At the ML-r2SCAN with HSE06 band edges level, a Mg-for-Ge substitution in Ag2BeGeS4 in I-4 (remark: further charges may be stable) shows an acceptor ionization energy (−/0) of 0.58 eV.
According to ML-r2SCAN+U and HSE06, β-NiC2O4 has a static dielectric constant ε0 of 5.88.
At the ML-r2SCAN meta-GGA level, a (001)-oriented surface of NiP2 in P4_12_12 shows an ionization energy of 5.34 eV.
At the ML-r2SCAN meta-GGA level, glassy FeCoBP (atomic ratio Fe:Co:B:P = 34:18:19:29) (remark: a learned potential made the glass; the modulus is about 15% above a fully relaxed glass's) shows an E-modulus of 171 GPa.
At the ML-r2SCAN+rVV10 with HSE06 band edges level, P4_2/mnm MgF2(100)/Pm-3m BaSnO3(110) shows a valence band discontinuity ΔEv (positive if higher in the film) of -2.95 eV.
According to an ML model of a learned potential, glassy Al–La–Si–O (20.6 at.% Al, 16.6 at.% La, 2.4 at.% Si and 60.5 at.% O) has a density ρ of 4.53 g/cc.
At the ML model of a dielectric-dependent hybrid + spin-orbit coupling level, the interface of Sr0.5Ba0.5TiO3 with AgNbO3 grown on CaZr0.75Ti0.25O3(001) (remark: this method failed a lab check) shows a valence band discontinuity ΔEv (positive if higher in the first layer) of -0.57 eV.
According to ML-r2SCAN meta-GGA, amorphous SiO2/HfO2 with an oxide layer of 75% Sm and 25% Ce (remark: a learned potential made the glass; this method failed a lab check; the HfO2 is largely crystalline) has a ΔVt of -0.492 V.
According to ML-r2SCAN on a learned potential's paths, O vacancy diffusion in LaTiVO6 in Pna2_1 (ion charge: -2, path: the easiest) has an activation energy for migration of 0.55 eV.
According to ML-r2SCAN+rVV10 with HSE06 band edges, ML BiOCl in contact with Y(10-10) (remark: this method failed a lab check) has a barrier height ΦBn of 0.42 eV.
According to ML-r2SCAN+U+rVV10, InSnF7 in R-3 has a predicted band gap of 4.77 eV.
At the ML-r2SCAN+rVV10 level, glassy Ta–Al–Y–O (13.5 at.% Ta, 11.4 at.% Al, 9.7 at.% Y and 65.4 at.% O) (remark: a learned potential made the glass) shows a ΔE_form of -3.33 eV/atom.
At the ML-r2SCAN meta-GGA level, the amorphous SiO2/HfO2 interface modified by an oxide layer of 75 at.% Dy and 25 at.% Ce on a cation basis (remark: a learned potential made the glass; this method failed a lab check; the HfO2 is largely crystalline) shows a ΔVt of -0.437 V.
At the ML-r2SCAN+U level, a neutral Re vacancy in SrCaCrRe7O15 in Im-3 (Re-rich) shows a formation energy of 1.32 eV.
At the ML-HSE06 + spin-orbit coupling level, the interface of Ga0.6875In0.3125N with Ga0.75Al0.25N grown on In0.0625Ga0.9375N(10−10) (remark: this method failed a lab check) shows a valence band discontinuity ΔEv (positive if higher in the first layer) of 0.40 eV.
According to ML-r2SCAN+rVV10, amorphous Sn76Ba16Ti8 oxide (remark: a learned potential made the glass) has a density ρ of 6.09 g/cc.